A fitted model's guesses for known or invented materials (not calculations).

Calculations on Pmmn Cu3Al(021) on Pnma MoO3(100) with ML-r²SCAN+rVV10 (remark: this method failed a lab check) yield a work of separation of 1.3 J m-2.
With ML-r²SCAN+rVV10, we obtain for monolayer BiOCl on graphite a work of separation without relaxation of 0.2 J m-2.